Estimates, from a fitted model

For each compound: ML-estimated band gap [eV]; ML-estimated formation enthalpy [eV/atom]; ML-estimated modulus of elasticity [GPa]; ML-estimated thermal conductivity [W/m·K]
LaNi2F7Ba | 2.95 -3.21 80 1.64
Rb2Pt0.03Ti0.97Cu2S4 | 2.13 -1.18 52 1.24
MnBaS3 | 1.18 -1.45 58 1.00
Mn2ZnCrO6 | 1.67 -2.04 160 3.14
MgCu1.9Cd0.1O3 | 1.14 -1.53 150 4.59
CrP2Cl2O11 | 2.77 -1.24 31 2.63
LaAl3O6 | 6.49 -3.58 200 4.48
VSeP | 0.35 -0.72 180 4.46
Ta2CrI2O11 | 2.60 -1.91 110 1.93
MgLaNaO3 | 5.34 -3.02 160 3.15
Ni0.513Fe2.2158Ga0.2462O4 | 2.02 -1.70 180 7.4
BeS0.9Se0.1 | 4.18 -1.20 150 28.4
PAgBr2O8 | 2.96 -0.48 36 1.10
Fe3YH9 | 1.97 -0.22 150 4.86
Ho0.5Yb0.5I3 | 2.53 -1.56 22 0.70
Co3Al4GeO11 | 3.63 -2.56 240 4.23
La1.6Ce0.4VNiO6 | 0.91 -3.01 170 1.96
Ba2Zn0.1Co0.9WO6 | 2.54 -2.65 160 2.67
AlBa2SbTe5 | 1.23 -1.11 40 0.480
KNdTi2O6 | 3.29 -3.33 220 2.39
Al2LiNaBaSe5 | 3.22 -1.49 45 0.76
Al0.9Ga0.1As0.6N0.4 | 1.71 -0.78 140 5.6
Tl4MnSi2Se6 | 1.59 -0.54 27 0.476
LaNa3Cl6 | 6.49 -2.35 27 1.04